Machine-learning estimates, not calculations

According to ML-predicted r2SCAN+rVV10, a BaMoO$_3$(111) [Pm-3m]/CaI$_2$(0001) [P-3m1] stack (remark: this method failed a lab check: work of separation) has an interfacial work of separation of 0.35 J/m2.

At the ML-predicted r2SCAN+rVV10 level, a RuO$_2$(101) [P4$_2$/mnm]/CaCd$_2$P$_2$(10-11) [P-3m1] stack (remark: this method failed a lab check: work of separation) shows an interfacial work of separation of 1.25 J/m2.

At the ML-predicted r2SCAN+rVV10 level, a TaAs(103) [I4$_1$md]/Mg(10-10) [P6$_3$/mmc] stack shows an interfacial work of separation of 1.5 J/m2.

According to ML-predicted r2SCAN+rVV10, a Ti$_3$InN(100) [Pm-3m]/KF(100) [Fm-3m] stack (remark: this method failed a lab check: work of separation) has an interfacial work of separation of 0.38 J/m2.

According to ML-predicted r2SCAN+rVV10, a Ta$_2$N(10-10) [P-31m]/LaAlO$_3$(110) [Pm-3m] stack (remark: this method failed a lab check: work of separation) has an interfacial work of separation of 2.25 J/m2.

According to ML-predicted r2SCAN+rVV10, a Pd(111)/Pd$_2$Si(11−21) (Fe2P structure) stack (remark: this method has passed no lab check, and failed one on pairs that react) has an interfacial work of separation of 3.85 J/m2.

According to ML-predicted r2SCAN+rVV10, a WN(10-10) [P-6m2]/CoB(001) [Pnma] stack has an interfacial work of separation of 2.41 J/m2.

According to ML-predicted r2SCAN+rVV10, P63/mcm Hf5Al3N(10-10) on I-42d CuAlSe2(110) (remark: this method failed a lab check: work of separation) has an interfacial work of separation of 1.61 J/m2.

According to ML-predicted r2SCAN+rVV10, a LaSe(100) [Fm-3m]/Na$_4$OI$_2$(001) [I4/mmm] stack (remark: this method failed a lab check: work of separation) has an interfacial work of separation of 0.26 J/m2.

At the ML-predicted r2SCAN+rVV10 level, a PrB$_6$(111) [Pm-3m]/ScAl$_3$N$_4$(010) [Cm] [wurtzite (11-20)] stack (remark: this method failed a lab check: work of separation) shows an interfacial work of separation of 1.65 J/m2.

According to ML-predicted r2SCAN+rVV10, a V$_8$N(110) [P4$_2$/mnm]/AgAlO$_2$(10-10) [P6$_3$/mmc] stack (remark: this method failed a lab check: work of separation) has an interfacial work of separation of 3.25 J/m2.

According to ML-predicted r2SCAN+rVV10, a NbSe$_3$(10-1) [P2$_1$/m]/NaN$_3$(01-12) [R-3m] stack (remark: this method failed a lab check: work of separation) has an interfacial work of separation of 0.25 J/m2.